Machine-learning estimates, not calculations

When a TlAlF4(001) (P4/mmm)/HfO2(001) (P42/nmc) junction is calculated with ML-estimated r2SCAN+rVV10, the work of separation is 0.39 J/m². We ran ML-estimated r2SCAN+rVV10 on a V3Sn(100) (Pm-3n)/BiVO4(010) (C2/c) junction (remark: this method failed a lab check: work of separation) and found that its work of separation is 2.72 J/m². We ran ML-estimated r2SCAN+rVV10 on a HgIn(10-14) (R-3m)/PbF2(111) (Fm-3m) junction (remark: this method failed a lab check: work of separation) and found that its work of separation is 0.42 J/m². When a CuSe2(001) (Pnnm)/BiCuS2(001) (Pnma) junction is calculated with ML-estimated r2SCAN+rVV10 (remark: this method failed a lab check: work of separation), the work of separation is 0.63 J/m². We ran ML-estimated r2SCAN+rVV10 on R3m GeTe(11-20) on I-42d ZnGeP2(110) and found that its work of separation is 0.7 J/m². We ran ML-estimated r2SCAN+rVV10 on the Pd(111)/orthorhombic perovskite-structured LaInO3(001) interface (remark: this method failed a lab check: a work of adhesion's change between two substrates) and found that its work of separation is 1.68 J/m². We ran ML-estimated r2SCAN+rVV10 on R-3m SmSI(0001) on R3m MoS2(0001) and found that its work of separation is 0.19 J/m². When an AgInO2(01-12) (R-3m)/Bi2O2Se(112) (I4/mmm) junction is calculated with ML-estimated r2SCAN+rVV10, the work of separation is 0.87 J/m².